Values estimated by a neural network for materials that may not exist (not first-principles results).

- (ZrH4)2V3O8 [P4bm]: ML-r2SCAN+U+rVV10 fractional change in magnetic moment per fractional change in volume 0.19
- Nb$_5$FeRh$_2$ [P$\bar{4}$m2, #115]: ML-DFT-r2SCAN fractional change in magnetic moment per fractional change in volume 1.86
- NaMoBrCl$_3$ [P2$_1$/c, #14]: ML-r2SCAN+U+rVV10 fractional change in magnetic moment per fractional change in volume 0.09
- Sr3Al2Si7Ni4Ir3 [Pm]: ML-DFT-r2SCAN fractional change in magnetic moment per fractional change in volume 2.67
- Fe(VO)$_2$(AsO$_4$)$_2$ [Fdd2, #43]: ML-r2SCAN+U fractional change in magnetic moment per fractional change in volume 0.08
- Mo$_2$Pd$_6$Al [Fmmm, #69]: ML-DFT-r2SCAN fractional change in magnetic moment per fractional change in volume 4.77
- Ba$_2$Y$_2$AlMo$_4$WO$_{20}$ [C2, #5]: ML-r2SCAN+U fractional change in magnetic moment per fractional change in volume 0.15
- NbCrP [P$\bar{6}$2m, #189]: ML-DFT-r2SCAN fractional change in magnetic moment per fractional change in volume 2.88